ML estimates for known or invented materials (not simulated directly):

Calculations on phosphorus substituting for sulfur in Cd4AgTeS5 (Cc, #9) with ML-DD-RSH-CAM (remark: further charges may be stable) yield an acceptor ionization energy (−/0) of 0.57 eV.

With ML-r²SCAN with HSE06 band edges, we obtain for zinc substituting for aluminum in AlSbO4 (Cmcm, #63) (under the most favorable growth conditions for the defect) (remark: further charges may be stable) a formation energy ΔE_f with the Fermi level at the center of the bandgap of 1.10 eV.

Calculations on Ba5Ru2S9(S2) (C2/c, #15) with ML-HSE yield an estimated E_g of 1.36 eV.

With ML-HSE06 with spin–orbit coupling, we obtain for the Ga0.25In0.75As/GaSb0.625As0.375 heterojunction, (110) orientation, at the in-plane lattice constant of InP (remark: this method failed a lab check) a VBO (In0.75Ga0.25As relative to GaAs0.375Sb0.625) of -0.42 eV.

Calculations on the oxygen vacancy in Cs2Ba2Lu2Zr3O12 (Cm, #8) with ML-r²SCAN with HSE06 band edges (remark: further charges may be stable) yield a (0/+) charge transition level above the VBM of 4.20 eV.

Calculations on the (1 1 0) surface plane of NiFe6Rh5 intermetallic (Cmmm, #65) with ML-r²SCAN yield an E_surf of 2.34 J m-2.

Calculations on magnesium hafnium zirconium oxide (Mg4HfZrO8) (Pbam, #55) with ML-r²SCAN yield a shear elastic modulus of 81 GPa.

Calculations on rubidium strontium niobium selenide (RbSrNbSe4) (P2_1/m, #11) with ML-r²SCAN+rVV10 yield a m_h* of 1.11 m_0.

Calculations on O vacancy in Sr2P6O17 (P21) (in the growth that favours it most) with ML-r²SCAN with HSE06 band edges (remark: further charges may be stable) yield a formation energy ΔE_f with the Fermi level at the center of the bandgap of 1.06 eV.

With ML-r²SCAN+rVV10, we obtain for VP4O12 (C2/m, #12) a shear elastic modulus of 29.2 GPa.

With ML-HSE, we obtain for nickel gold telluride (NiAuTe) (F-43m, #216) an estimated E_g of 0.00 eV.

Calculations on phosphorene monolayer supported on VSe2 with ML-r²SCAN+rVV10 yield an ideal work of separation (unrelaxed) of 0.32 J m-2.